All results below come from a machine-learned surrogate that estimates what the named method would give; none is a calculation or measurement. Some random noise has been added.

Result for a vacancy of Si next to interstitial W in zinc-blende SiGe (F-43m, an ordered alloy), ML-estimated hybrid DFT (HSE06) level, binding energy (positive if they attract) (between neutral defects): 2.2 eV.
The value we adopt for the ML-estimated hybrid DFT (HSE06) vacancy-dopant cluster binding energy (amount by which the neutral cluster lies below all its isolated neutral parts) of a vacancy decorated with three Te on adjacent substitutional sites in diamond cubic Si (Fd-3m) is 8.3 eV.
The incremental binding energy (separate cluster and interstitial minus the combined complex, all neutral) obtained with ML-estimated hybrid DFT (HSE06) for a monovacancy with four Al substituted in its first shell in α-Ge after capturing the Ru_i defect is 2.6 eV.
Using ML-estimated hybrid DFT (HSE06), we find that the pairing energy (neutral pair from neutral constituents, positive if bound) for a complex of the vanadium interstitial and the S interstitial in diamond-cubic Ge (Fd-3m) is 1.2 eV.
Note that the ML-estimated hybrid DFT (HSE06) pairing energy (energy cost of separating the pair) for neutral defects for Be on Ge's site next to Cr on Ge's site in diamond-cubic Ge (Fd-3m) is 0.2 eV.
In ML-estimated hybrid DFT (HSE06), the binding energy (positive if they attract) (between neutral defects) associated with a nearest-neighbor La_Ge–N_Ge pair in zincblende SiGe (ordered alloy) is 2.8 eV.
The pair binding energy for neutral pair from neutral constituents (isolated defects minus complex) obtained with ML-estimated hybrid DFT (HSE06) for a pair made of ruthenium in an interstitial position and antimony on a lattice site in diamond-cubic germanium is 0.4 eV.
For reference, the ML-estimated hybrid DFT (HSE06) binding energy (positive if they attract) (between neutral defects) for Cr on Ge's site next to Zn on Si's site in zinc-blende SiGe (F-43m, an ordered alloy) is 0.4 eV.
For the sulfur–strontium complex (S(Ge)–Sr(Ge)) in diamond-cubic germanium, the ML-estimated hybrid DFT (HSE06) binding energy (neutral pair from neutral constituents, energy released on pairing) is 2.3 eV.
Density functional theory with ML-estimated hybrid DFT (HSE06) puts the association energy for neutral defects (energy cost of separating the pair) for Co on Si's site next to Mn on Si's site in zinc-blende SiGe (F-43m, an ordered alloy) at 0.5 eV.
Result for Sn_Si-Pt_i in diamond cubic Si (No. 227), ML-estimated hybrid DFT (HSE06) level, binding energy (positive if they attract) (between neutral defects): 0.2 eV.
For the defect in Si made by adding the zinc interstitial to a monovacancy with two Ga substituted in its first shell, the neutral-interstitial binding energy at the ML-estimated hybrid DFT (HSE06) level of theory is 3.8 eV.
Checked the ML-estimated hybrid DFT (HSE06) pairing energy (positive = bound) for neutral pair from neutral constituents for germanium-site palladium next to a nickel interstitial defect in zinc-blende SiGe (long-range-ordered alloy) and got about 1.4 eV.
For a system consisting of the (Nb_i + Sb_Ge) complex in α-germanium, the ML-estimated hybrid DFT (HSE06) binding energy of the complex (isolated defects minus complex) for neutral pair from neutral constituents is 0.2 eV.
Estimated E_bind (isolated defects minus complex) for neutral defects for Se_Si-Cr_Ge in zinc blende SiGe (F-43m, atomically ordered alloy) (ML-estimated hybrid DFT (HSE06)): 2.5 eV.
The ML-estimated hybrid DFT (HSE06) prediction for the binding energy (positive if they attract) (between neutral defects) of a defect pair of Co replacing Si and Pd replacing Ge in zinc-blende SiGe (an ordered alloy) is 0.5 eV.
